These calculated values have been blurred a little, so none is exact

approximate HSE06 gives Y in place of one Hf atom in monoclinic HfO2 (remark: the host may rearrange around Y_Hf(+1)) a +1/0 charge-state transition energy above the VBM of 0.01 eV.
approximate HSE06 gives one N atom in place of a host P atom directly beside P at a site normally held by In in zinc-blende InP (F-43m) a +2/0 level, VBM-referenced of 0.26 eV.
approximate HSE06 predicts that a complex of a Ti_Al substitution and a H atom at an interstitial site in alpha-Al2O3 has a -1/-2 level relative to the VBM of 6.68 eV.
approximate HSE06 gives B in place of one C atom paired with a vacant C site in 3C-SiC a transition level above valence band (+1/0) of 2.12 eV.
approximate HSE06 predicts that a K interstitial beside C substituting for Si in low quartz (SiO2) has a pair binding energy at total charge +2 of 0.11 eV.
approximate HSE06 gives Cd replacing a Ga atom next to a Li interstitial in wurtzite GaN (P63mc) a binding energy (positive if they attract) (Fermi level at the conduction band's bottom) of 0.45 eV.
approximate HSE06 predicts that the first-neighbour pair formed by substitutional Zr on the Ga site and Zn occupying one Ga site in β-Ga2O3 has a charge-neutral pair binding energy of 3.83 eV.